Machine-learning estimates, not calculations

1. 4H-SiC, germanium-on-silicon substitution complexed with a chromium-on-carbon substitution (Ge_Si–Cr_C): surrogate HSE06 (remark: shallow levels aren't counted) (2+/+) thermodynamic transition level above the valence band edge 1.04 eV
2. monoclinic Ga₂O₃, fluorine interstitial complexed with an aluminum-on-gallium substitution (Fᵢ–Al_Ga): surrogate HSE06 (remark: shallow levels aren't counted) (0/-) thermodynamic transition level below the conduction band edge 2.81 eV
3. polar orthorhombic HfO₂ (Pca2₁), nickel interstitial complexed with a nitrogen-on-oxygen substitution (Niᵢ–N_O): ML-predicted HSE06 E_bind (isolated defects minus complex) for (N_O–Niᵢ)⁰ from N_O⁻ + Niᵢ⁺ 0.69 eV
4. Ge, lithium interstitial complexed with an antimony substitutional (Liᵢ–Sb_Ge): ML-HSE06 E_bind (isolated defects minus complex) for (Sb_Ge–Liᵢ)²⁺ from Sb_Ge⁺ + Liᵢ⁺ -0.3 eV
5. AlN, magnesium-on-aluminum substitution complexed with an arsenic-on-nitrogen substitution (Mg_Al–As_N): ML-HSE06 E_bind (isolated defects minus complex) for Fermi energy at the conduction band edge -0.12 eV
6. BN (F-43m), Ge migration by the interstitial mechanism, zinc-blende, charge 0: estimated r2SCAN migration barrier 1.82 eV
7. rhombohedral YOF (R-3m), Snᵢ migration, q=+2: ML-r2SCAN migration barrier 1.82 eV
8. α-Al2O3 (R-3c), As on Al's site next to interstitial Co: surrogate HSE06 (remark: shallow levels aren't counted) (4+/3+) thermodynamic transition level above the valence band edge 2.53 eV
9. monoclinic ZrO₂ (P2₁/c), silicon-on-zirconium substitution complexed with a boron-on-zirconium substitution (Si_Zr–B_Zr): surrogate HSE06 E_bind (isolated defects minus complex) for (B_Zr–Si_Zr)⁻ from B_Zr⁻ + Si_Zr⁰ 0.83 eV
10. MgO (Fm-3m), Ag on Mg's site next to S on O's site: ML-predicted HSE06 (remark: shallow levels aren't counted) (3+/+) thermodynamic transition level above the valence band edge 0.5 eV
11. GaAs, tantalum–vacancy pair moving on the gallium sublattice, q=-1: ML-r2SCAN migration barrier 1.98 eV
12. cubic BAs, nitrogen interstitial complexed with an yttrium-on-boron substitution (Nᵢ–Y_B): ML-estimated HSE06 (remark: shallow levels aren't counted) (+/0) thermodynamic transition level above the valence band edge 0.41 eV
13. CdTe, Reᵢ migration, q=0: estimated r2SCAN migration barrier 0.88 eV
14. C (Fd-3m), Bi on C's site next to interstitial C: ML-predicted HSE06 (remark: shallow levels aren't counted) (2+/+) thermodynamic transition level below the conduction band edge 5.18 eV
15. ZnTe, oxygen interstitial complexed with a carbon-on-tellurium substitution (Oᵢ–C_Te): ML-predicted HSE06 E_bind (isolated defects minus complex) for (C_Te–Oᵢ)⁺ from C_Te⁰ + Oᵢ⁺ 1.06 eV
16. alpha-quartz SiO2 (P3221), Sc on Si's site next to interstitial O: ML-predicted HSE06 (remark: shallow levels aren't counted) (2+/+) thermodynamic transition level above the valence band edge 0.44 eV